formula  space group  system  functional  remark  result
Ba4Ga2O  I4_1/amd, tetragonal  (103)-oriented surface  ML-r2SCAN  -  workfunction 2.11 eV
a-GaAs (atomic ratio Ga:As = 44:56)  -  -  ML-r2SCAN+D3  a learned potential made the glass  E_form -0.41 eV/atom
Rb2BeTiSe4  Fddd, orthorhombic  -  ML-r2SCAN+rVV10  -  valence-band hole effective mass 1.20 m₀
junction between Sr0.5Ca0.5HfO3 and SrSnO3 (substrate: PrScO3(001))  -  -  an ML model of a dielectric-dependent hybrid + SOC  this method failed a lab check  conduction band offset ΔE_c (positive if lower in Sr0.5Ca0.5HfO3) -2.33 eV